| crystal | space group | case | functional | remark | result |
|---|---|---|---|---|---|
| V3SiTe2 | P63/mmc | - | ML-r²SCAN | - | elastic shear modulus 20.3 GPa |
| Pm-3m ThTe(110) on R-3m SrNiF6(11-20) | - | - | ML-r2SCAN+rVV10 with HSE06 band edges | this method failed a lab check | Schottky barrier height for electrons 0.40 eV |
| HfW2 on CdTe(001) | - | - | ML-r²SCAN | - | interface energy per unit area 0.98 J m⁻² |
| AgNbO3/BaSnO3, strained to NaNbO3 (001) | - | - | an ML model of a dielectric-dependent hybrid+SOC | this method failed a lab check | hole barrier from AgNbO3 into BaSnO3 1.47 eV |
| LaB5P4N2 | R3m | - | ML-r²SCAN | - | incompressibility 156 GPa |
| CoVO3 | P-1 | - | ML-r2SCAN+U | without LO-TO splitting | ω_max(Γ) 720 cm^-1 |
| Y7Zn11Fe9CuMo3 | Cm | - | ML-r²SCAN | - | incompressibility 95 GPa |
| RaCaSiO4 | P63 | (10-10) slab | ML-r²SCAN | - | ionization potential 4.38 eV |